Properties predicted by machine learning for materials that may not exist (not calculations):

[ML-r2SCAN meta-GGA] tetragonal LaPt2P2 in I4/mmm, no. 139: ħω_p = 4.26 eV
[ML-r2SCAN, quasi-harmonic to first order] hexagonal Al2W3N6 in P6_3/mcm, no. 193: mean linear thermal expansion coefficient at 300 K from r2SCAN = 4.6 ppm/K
[ML-r2SCAN meta-GGA] monoclinic Bi4PoTe4Se in C2/m, no. 12: r2SCAN high-frequency relative permittivity = 26.8
[an ML model of the study of a defect (r2SCAN+rVV10, against HSE06's band edges)] tetragonal MgHg2Cd2Se5 in I-4m2, no. 119, H interstitial (remark: further charges may be stable): energy of formation of the defect with the Fermi energy at the gap centre, in the growth limit that favours it = 0.99 eV
[ML-r2SCAN meta-GGA] triclinic Al9Ga3Ni10O28 in P1, no. 1: electron effective mass = 8.1 m0
[ML-r2SCAN meta-GGA] cubic CaF3 in Im-3, no. 204, 300 K: k_L (no isotope scattering) = 2.01 W/(m K)
[ML-r2SCAN meta-GGA] Be4B in contact with ZnSe(001): interfacial energy = 1.13 J/m2
[ML-r2SCAN meta-GGA] Be3CoSe4 in P-43m: static relative permittivity = 8.2